Learned estimates of DFT results for materials that may not exist

ML-r2SCAN, from the Fermi surface gives AuGaSn [P-1] a direction-averaged plasma frequency of 6.14 eV.
ML-PBEsol predicts that Zr3S4 [Im-3] has a resistivity ρ at 300 K of 72 μΩ cm.
ML-r2SCAN+rVV10 predicts that Ba₂Cu₂La₃NdO₁₀ [Amm2] has a hole mass of 1.86 m_e.
an ML model of a dielectric-dependent hybrid + SOC gives β-Al0.75Ga1.25O3/β-Al1.25Ga0.75O3 on β-Ga2O3(001) (remark: this method failed a lab check) a valence band step from β-Al₁.₂₅Ga₀.₇₅O₃ to β-Al₀.₇₅Ga₁.₂₅O₃ of 0.14 eV.
ML-r2SCAN+rVV10 with HSE06 band edges gives Pt(111)/CaF₂(110) a Schottky barrier Φn of 5.62 eV.
ML-r2SCAN+U predicts that CoCs₄F₇ [I4₁/acd] has a shear modulus of elasticity of 11.5 GPa.
ML-r²SCAN predicts that the (112̄0) surface plane of B₈Hf₅SeTl [P3m1] has a surface energy σ of 2.32 J/m^2.
ML-HSE06 + SOC gives In₀.₈₁₂₅Ga₀.₁₈₇₅As/In₀.₈₇₅Ga₀.₁₂₅As₀.₅₆₂₅P₀.₄₃₇₅, (110) orientation, at the in-plane lattice constant of InP (remark: this method failed a lab check) a conduction band step from In₀.₈₁₂₅Ga₀.₁₈₇₅As to In₀.₈₇₅Ga₀.₁₂₅As₀.₅₆₂₅P₀.₄₃₇₅ of 0.16 eV.